Estimated by a model fitted to DFT

surrogate r²SCAN+rVV10 run on rhombohedral Bi(0001) grown on cubic Cs2TeBr6(111) (remark: this method failed a lab check: work of separation) finished: work of separation = 0.3 J/m²